Machine-learning estimates, not calculations

We ran ML-predicted r²SCAN+rVV10 on tetragonal YSi<sub>2</sub>(101) on monoclinic CuAl(10-1) and found that its work of separation W<sub>sep</sub> is 2 J m-2.
When CoAl(110) on W-terminated CuAl2-type W<sub>2</sub>B(001) is calculated with ML-predicted r²SCAN+rVV10 (remark: this method has passed no lab check, and failed one on pairs that react), the work of separation W<sub>sep</sub> is 5.1 J m-2.
When P63mc BeO(0001)A on Pnma TcP3(100) is calculated with ML-predicted r²SCAN+rVV10, the work of separation W<sub>sep</sub> is 1.5 J m-2.
We ran ML-predicted r²SCAN+rVV10 on hexagonal Hf<sub>5</sub>Ge<sub>3</sub>(10-10) on rhombohedral Bi(01-12) and found that its work of separation W<sub>sep</sub> is 2.3 J m-2.